Learned estimates of DFT results for possibly hypothetical materials (not simulated directly).

[ML-r2SCAN+rVV10] amorphous Ag-Te-Sb (26 at.% Te and 12 at.% Sb, balance Ag) (remark: a learned potential made the glass): ΔE_form = 0.1 eV atom⁻¹
[ML-DFT (r2SCAN)] amorphous Ni-Ti-Si (31 at.% Ti and 13 at.% Si, balance Ni) (remark: a learned potential made the glass): ΔE_form = -0.4 eV atom⁻¹